ML estimates for materials that may not exist (not simulated directly).

| Formula | Symmetry | Theory | Result |
|---|---|---|---|
| monoclinic chromium gallium bromide (CrGa2Br5) | C2/c | ML-HSE06 | predicted band gap with spin-orbit coupling 1.85 eV |
| orthorhombic Cu7 Dy8 La1 Pt8 Y8 | Amm2 | ML-r2SCAN | elastic constant (C66) 31.9 GPa |
| orthorhombic calcium neodymium oxide (CaNd2O4) | Pnma | ML-HSE06 | birefringence 0.054 |
| triclinic Bi1 Mn8 O48 Te8 Y7 | P-1 | ML-r2SCAN+U | largest spin moment within a sphere 3.49 μB |
| GaPt4Al3 | R-3m | ML-r2SCAN | resistivity times mean free path 11.6 ×10⁻¹⁶ Ω m² |
| monoclinic Ag3 S2 Se2 Si1 | C2 | ML-r2SCAN+rVV10 | Poisson ratio 0.414 |
| monoclinic Ba2 Ca1 Cr3 Mo3 Te12 | C2 | ML-r2SCAN+rVV10 and r2SCAN | hole Frohlich coupling 0.94 |
| orthorhombic B1 Na5 O4 | Pmmn | ML-r2SCAN shifted to the HSE06 gap | birefringence at 589 nm 0.0191 |